A fitted model's guesses for real and hypothetical materials (not calculations):

ScGe6Rh9O2 (space group P6mm, No. 183) by ML-DFT (r2SCAN) → minimum Drude plasma frequency over polarization directions 1.91 eV
AgGeTeSe (space group P4mm, No. 99) by ML-r2SCAN+rVV10 → minimum Drude plasma frequency over polarization directions 1.07 eV